# Values estimated by a neural network for possibly hypothetical materials

A neutral Hf vacancy in Hf12PbSb7 in R-3 (Hf-rich) was studied in ML-DFT (r2SCAN), where its formation enthalpy equals 0.54 eV.